Predictions of a model fitted to DFT for possibly hypothetical materials (not simulated directly)

Task: estimate the ML-DFT (r2SCAN) result for the (1-11) surface of BaCaAuN in P-1.
Answer: surface energy per unit area 0.49 J/m2